{"compound": "orthorhombic BF3 (boron trifluoride)", "space_group": "#52", "method": "ML-r2SCAN", "me* [m₀]": 0.78}
{"compound": "Na7Sc9O18", "space_group": "P-1", "system": "(010) surface", "method": "ML-r²SCAN+U+rVV10", "ionization potential [eV]": 4.67}
{"compound": "hexagonal InSe (indium monoselenide)", "space_group": "#194", "system": "bromine at the selenium position (BrSe), growth conditions giving the lowest defect formation energy", "method": "ML-r²SCAN+rVV10 with HSE06 band edges", "remark": "further charges may be stable", "formation energy (EF = Eg/2) [eV]": 0.51}
{"compound": "1L GeS/Fe(110)", "method": "ML-r²SCAN+rVV10 with HSE06 band edges", "remark": "this method failed a lab check", "electron barrier height [eV]": 1.09}
{"compound": "orthorhombic Pa5V5Si6C2", "space_group": "#63", "method": "ML-r2SCAN", "heat of formation [eV atom⁻¹]": -0.66}
{"compound": "non-crystalline Si0.37Ge0.34Ga0.29Ox", "method": "ML-r2SCAN", "remark": "a learned potential made the glass", "static dielectric constant ε0": 5.99}
{"compound": "tetragonal AgGa2AsSe2", "space_group": "#119", "system": "carbon at the arsenic position (CAs)", "method": "ML-r²SCAN+rVV10 with HSE06 band edges", "remark": "further charges may be stable", "(0/-) charge transition level above the VBM [eV]": 0.04}
{"compound": "rhombohedral NaBeN", "space_group": "#160", "method": "ML-r2SCAN", "remark": "without LO-TO splitting", "maximum zone-center phonon frequency (no LO-TO splitting) [cm-1]": 1075}
{"compound": "orthorhombic Ta2Nb3Ge3", "space_group": "#69", "method": "ML-r2SCAN", "heat of formation [eV atom⁻¹]": -0.43}
{"compound": "monoclinic Sr2VSbS6", "space_group": "#12", "method": "ML-r²SCAN+U and HSE06", "εs": 32.9}
{"compound": "orthorhombic La3Th2Au3", "space_group": "#71", "method": "ML-r2SCAN", "heat of formation [eV atom⁻¹]": -0.59}
{"compound": "monoclinic Ca3Mg4Zn2Sb6", "space_group": "#14", "system": "(010) surface plane, from the bulk band edges", "method": "ML-r²SCAN+rVV10", "ionization potential [eV]": 3.93}
{"compound": "rhombohedral MgTi6Rh7", "space_group": "#148", "system": "(11-20) surface plane", "method": "ML-r2SCAN", "work function Φ [eV]": 4.03}
{"compound": "monoclinic Rb2CdO2", "space_group": "#15", "system": "(100) surface plane, from the bulk band edges", "method": "ML-HSE06", "ionization potential [eV]": 3.28}
{"compound": "monoclinic CsNa2AsO4", "space_group": "#11", "method": "ML-r2SCAN", "ε_inf": 2.57}
{"compound": "non-crystalline Hf-La-O-N (cation ratio Hf:La = 89:11, N/(N+O) = 0.42)", "method": "ML-r²SCAN+rVV10", "remark": "a learned potential made the glass", "mass density ρm [g cm⁻³]": 9.53}
{"compound": "cubic Sn (tin)", "space_group": "#227", "system": "dilute Ru dopant", "method": "ML-r2SCAN", "solution energy relative to the elemental solute [eV]": 2.07}
{"compound": "amorphous P45Si31La24 oxide", "method": "ML-r²SCAN with HSE06's shift", "remark": "a learned potential made the glass; this method failed a lab check", "predicted Tauc gap [eV]": 6.83}
{"compound": "triclinic Ag2CdSiSeS3", "space_group": "#1", "system": "at T = 300 K", "method": "ML-r²SCAN+rVV10", "kL (no isotope scattering) [W m⁻¹ K⁻¹]": 0.48}
{"compound": "CoAsS", "space_group": "Pca21", "system": "(010) surface", "method": "ML-r2SCAN", "ionization potential [eV]": 5.51}
{"compound": "cubic In7BSb8", "space_group": "#216", "method": "ML-r²SCAN+rVV10", "αV/3 at room temperature [10⁻⁶/K]": 5.5}
{"compound": "GaAl3N4", "space_group": "P-43m", "system": "N on Ga's site", "method": "ML-r²SCAN with HSE06 band edges", "remark": "further charges may be stable", "(+/0) charge transition level above the VBM [eV]": 2.29}
{"compound": "tetragonal BaPdZnSb2", "space_group": "#129", "method": "ML-r²SCAN+rVV10", "compression modulus [GPa]": 66}
{"compound": "non-crystalline Hf-Lu-O-N (cation ratio Hf:Lu = 72:28, N/(N+O) = 0.5)", "method": "ML-r²SCAN+rVV10", "remark": "a learned potential made the glass", "mass density ρm [g cm⁻³]": 9.96}